Output of a DFT surrogate for materials that may not exist (not simulated directly)

When Cu2SiP [P4mm] is calculated with ML-r2SCAN, the lowest volume plasmon energy E_p is 18.3 eV.
When a film of CaP (10-10) on CuInSe2 (110) is calculated with ML-r²SCAN+rVV10, the minimum atom–atom distance between film and substrate is 2.35 angstrom.
When Sr2Cu3InAl4 [P-4m2] is calculated with ML-r2SCAN, the interband ε_2 at 1 eV is 23.7.
We ran ML-r²SCAN+rVV10 and r²SCAN on CdGa2SiAs4 [I-42m] and found that its polaronic binding energy of a hole is 5.1 meV.